Estimates for ideal, clean interfaces

cubic MgPd(111)/cubic K2SnCl6(111) junction
functional: ML-estimated r²SCAN+rVV10
remark: this method failed a lab check: work of separation
interface separation energy: 1.33 J/m^2

fcc Ag(111)/tetragonal SnF4(001) junction
functional: ML-estimated r²SCAN+rVV10
remark: this method failed a lab check: work of separation
interface separation energy: 0.43 J/m^2

tetragonal NbP(101)/hexagonal Sc2O2S(0001) junction
functional: ML-estimated r²SCAN+rVV10
remark: this method failed a lab check: work of separation
interface separation energy: 0.99 J/m^2

hexagonal Zr5Al3C(0001)/fluorite ThO2(111) junction
functional: ML-estimated r²SCAN+rVV10
remark: this method failed a lab check: work of separation
interface separation energy: 1.66 J/m^2